## Lu$_7$MgAl$_{23}$O$_{46}$ [C2/c]
ML-GW (G0W0 from r2SCAN) results
predicted band gap: 7.33 eV

## melt-quenched amorphous MgBON (31 at.% Mg, 19.8 at.% B, 26.1 at.% O and 23.1 at.% N)
ML-r2SCAN meta-GGA results
remark: a learned potential made the glass
static dielectric constant: 8.8

## H in Pd at 600 K
ML-r2SCAN meta-GGA results
Gibbs free energy of grain boundary segregation: -0.12 eV

## Sr$_2$CuPd$_3$Ge$_4$ [P-4m2]
ML-r2SCAN meta-GGA results
bulk modulus: 90 GPa